Machine-learning estimates, not calculations

We ran estimated r2SCAN+rVV10 on the Pb-terminated tetragonal perovskite-structured PbTiO3(100)–Al(111) interface (remark: this method failed a lab check: a work of adhesion's change between two substrates) and found that its work of separation is 0.72 J/m².
When P63/mmc V2AlC(0001) on Ia-3 Lu2O3(100) is calculated with estimated r2SCAN+rVV10 (remark: this method failed a lab check: work of separation), the work of separation is 1.87 J/m².
We ran estimated r2SCAN+rVV10 on P63/mmc Ti3SiC2(0001) on P4/mmm MnPd(001) and found that its work of separation is 3.98 J/m².
We ran estimated r2SCAN+rVV10 on Ni2In3(01-11) (P-3m1) deposited on Cu2CdGeTe4(001) (I-42m) (remark: this method failed a lab check: work of separation) and found that its work of separation is 1.02 J/m².
When Pbcn W2C(111) on Fm-3m Rb2SnCl6(100) is calculated with estimated r2SCAN+rVV10 (remark: this method failed a lab check: work of separation), the work of separation is 0.68 J/m².
When NiAl(110) (Pm-3m) deposited on MoSi2(101) (I4/mmm) is calculated with estimated r2SCAN+rVV10, the work of separation is 3.58 J/m².
When KMgF3(110) (Pm-3m) deposited on GaAs(110) (F-43m) is calculated with estimated r2SCAN+rVV10, the work of separation is 0.79 J/m².
We ran estimated r2SCAN+rVV10 on Ni2Si(100) (Pnma) deposited on Pb(111) (Fm-3m) and found that its work of separation is 2.26 J/m².
When CdSe(10-10) (P6_3mc) deposited on CuI(111)B (F-43m) is calculated with estimated r2SCAN+rVV10, the work of separation is 0.35 J/m².
When P-3m1 Er2O2Se(0001) on Cmcm BaPdS2(110) is calculated with estimated r2SCAN+rVV10, the work of separation is 0.45 J/m².
We ran estimated r2SCAN+rVV10 on Cmc21 Sr2Nb2O7(010) on P21/c LaTaO4(100) and found that its work of separation is 1.56 J/m².
We ran estimated r2SCAN+rVV10 on Zr5Te6(11-20) (P-3m1) deposited on BaS3(001) (P-42_1m) (remark: this method failed a lab check: work of separation) and found that its work of separation is 2.25 J/m².